Rough figures, taken from calculations and perturbed at random

Task: estimate the approximate hybrid DFT (HSE06) result for Be on Ga's site next to C on O's site in β-Ga2O3 [C2/m].
Answer: (2−/−) level relative to the valence band maximum 4.21 eV

Q: What does approximate hybrid DFT (HSE06) give for the In_Sn–Sb_Sn pair in rutile SnO2 [P4_2/mnm, no. 136]?
A: The binding energy of the complex (In_Sn[−] + Sb_Sn[+] -> (In_Sn–Sb_Sn)[0], positive = bound) is 0.17 eV.

Task: estimate the approximate DFT (r2SCAN) result for K interstitial migration in zinc blende GaP [F-43m, no. 216] (1+ charge state).
Answer: E_mig for 3D diffusion 1.63 eV

Q: What does approximate hybrid DFT (HSE06) give for diffusion of Al-site Ga via Al vacancies in wurtzite AlN [P6_3mc, no. 186] (3- charge state)?
A: The migration barrier within the (0 0 1) plane is 2.3 eV.

Task: estimate the approximate hybrid DFT (HSE06) result for N_O in α-quartz SiO2 [P3_221, no. 154].
Answer: acceptor ionization energy (−/0) 4.12 eV

Q: What does approximate hybrid DFT (HSE06) give for In_Hf in monoclinic HfO2 (remark: the host may rearrange around In_Hf(+1))?
A: The (0/+) level relative to the valence band maximum is 0.35 eV.

Q: What does approximate hybrid DFT (HSE06) give for the F_C–Ti_Si pair in 4H-SiC?
A: The binding energy of the complex (F_C[0] + Ti_Si[−] -> (F_C–Ti_Si)[−], positive = bound) is 2.28 eV.

Task: estimate the approximate hybrid DFT (HSE06) result for the Mg_Ga–V_Ga pair in wurtzite GaN [P6_3mc, no. 186] (remark: the host may rearrange around Mg_Ga–v_Ga(+1); the host may rearrange around Mg_Ga–v_Ga(0); Mg_Ga–v_Ga can rearrange into a lower defect).
Answer: (0/+) level relative to the valence band maximum 1.68 eV

Q: What does approximate hybrid DFT (HSE06) give for Mo on In's site next to interstitial O in bixbyite In2O3 [Ia-3]?
A: The (+/3+) level relative to the valence band maximum is 1.27 eV.

Task: estimate the approximate hybrid DFT (HSE06) result for Cl on S's site next to interstitial H in zinc-blende ZnS [F-43m].
Answer: binding energy of the complex (neutral defects, positive = bound) 2.88 eV

Q: What does approximate hybrid DFT (HSE06) give for N on O's site next to a vacancy of O in α-Al2O3 [R-3c]?
A: The (3+/4+) level relative to the valence band maximum is 0.07 eV.

Task: estimate the approximate hybrid DFT (HSE06) result for the N_O–W_In pair in InGaZnO4 (indium gallium zinc oxide) [P2/m, no. 10] (an ordered alloy) (remark: N_O–W_In(+5) is lower with its parts further apart; the host may rearrange around N_O–W_In(+5); N_O–W_In(+5) may not be converged; the host may rearrange around N_O(+2); W_In(+3) may not be converged).
Answer: binding energy of the complex (N_O[2+] + W_In[3+] -> (N_O–W_In)[5+], positive = bound) -1 eV